## Mg<sub>2</sub>SiO<sub>4</sub> (Cmc2<sub>1</sub>), K substituting for Mg
ML-DD-RSH-CAM results
remark: further charges may be stable
transition level above valence band (0/-1): 2.69 eV

## CaLi<sub>2</sub>F<sub>8</sub> (I422)
ML-r2SCAN results
static permittivity: 8.6